R-3 ZnPdF6(01-12) on Pmc21 AlInN2(010) [wurtzite (10-10)]
functional: ML-r2SCAN+rVV10
remark: this method failed a lab check
work of separation per unit area: 1.38 J m-2

R-3m CdCN2(01-12) on Fm-3m SrF2(110)
functional: ML-r2SCAN+rVV10 with HSE06 band edges
band offset VBM(film) − VBM(substrate): 3.98 eV

BaTa2O3(SbO4)2 (#15), temp. 300 K
functional: ML-r2SCAN
κ_L (isotopically pure): 2.58 W m⁻¹ K⁻¹

P3121 Se(10-10) on P6/mmm LaGa2(0001), fit 2
functional: ML-r2SCAN+rVV10
remark: this method failed a lab check
work of separation per unit area: 3.23 J m-2